According to ML-hybrid DFT (HSE06), a Sr_Rb center in Cs₃Rb₃Zr₃Ge₂Te₉S₂ (I-4m2) (remark: further charges may be stable) has a transition level above valence band (0/-1) of 1.6 eV. At the ML-DD-RSH-CAM level, Sb on Te's site in CdTe (F-43m) (remark: further charges may be stable) shows a transition level above valence band (0/-1) of 0.6 eV.